Properties predicted by machine learning for possibly hypothetical materials (not first-principles results):

Calculations on Hf (0001) bonded to WO3 (001) (monoclinic tungsten trioxide type) with ML-r2SCAN+rVV10 with HSE06 band edges yield a Φ_Bn of 0.01 eV. Calculations on CuPd(110) on LiAlO2(100) (γ-LiAlO2 structure) with ML-r2SCAN+rVV10 with HSE06 band edges yield a Φ_Bn of 2.71 eV. With ML-r2SCAN+rVV10 with HSE06 band edges, we obtain for K (110) bonded to GeO2 (100) (rutile structure) a Φ_Bn of -0.43 eV. Calculations on TiAl (101) bonded to CaMoO4 (001) (scheelite type) with ML-r2SCAN+rVV10 with HSE06 band edges yield a Φ_Bn of 0.48 eV. Calculations on Ni (001) bonded to MgCO3 (10−14) (calcite type) with ML-r2SCAN+rVV10 with HSE06 band edges yield a Φ_Bn of 2.63 eV. With ML-r2SCAN+rVV10 with HSE06 band edges, we obtain for In(101) on YAlO3(100) (orthorhombic perovskite structure) a Φ_Bn of 2.94 eV. Calculations on Ir(001) on LaAlO3(10−14) (rhombohedral perovskite structure) with ML-r2SCAN+rVV10 with HSE06 band edges yield a Φ_Bn of 2.16 eV. With ML-r2SCAN+rVV10 with HSE06 band edges, we obtain for Bi (0001) bonded to ZrO2 (−111) (baddeleyite structure) a Φ_Bn of 1.51 eV. With ML-r2SCAN+rVV10 with HSE06 band edges, we obtain for W(110) on BaO(001) (rock salt structure) a Φ_Bn of 0.45 eV. With ML-r2SCAN+rVV10 with HSE06 band edges, we obtain for Sb (0001) bonded to Sr-terminated SrHfO3 (101) (orthorhombic perovskite type) a Φ_Bn of 3.75 eV. Calculations on Pd (001) bonded to LaInO3 (001) (orthorhombic perovskite type) with ML-r2SCAN+rVV10 with HSE06 band edges yield a Φ_Bn of 2.07 eV. Calculations on Ni (111) bonded to LiGaO2 (100) (β-NaFeO2 type) with ML-r2SCAN+rVV10 with HSE06 band edges yield a Φ_Bn of 1.85 eV. Calculations on Cu3Au (111) bonded to La2SiO5 (100) (X1 oxyorthosilicate type) with ML-r2SCAN+rVV10 with HSE06 band edges yield a Φ_Bn of 3.01 eV. Calculations on CuPd (110) bonded to Al2O3 (100) (β-gallia structure) with ML-r2SCAN+rVV10 with HSE06 band edges yield a Φ_Bn of 2.97 eV. Calculations on Ga (010) bonded to CdF2 (110) (fluorite type) with ML-r2SCAN+rVV10 with HSE06 band edges yield a Φ_Bn of 0.24 eV. Calculations on Cu(001) on SnO(001) (litharge structure) with ML-r2SCAN+rVV10 with HSE06 band edges yield a Φ_Bn of -0.30 eV.